Machine-learning estimates, not calculations

At the ML-estimated r²SCAN+rVV10 level, Pnnm Zr2Se(010) on Cmce CoGe2(110) shows a W<sub>sep</sub> of 3.03 J m⁻². At the ML-estimated r²SCAN+rVV10 level, GdTaO<sub>4</sub>(001) [P2/c] covered by YPt<sub>2</sub>(100) [Fd-3m] (remark: this method failed a lab check: work of separation) shows a W<sub>sep</sub> of 1.54 J m⁻².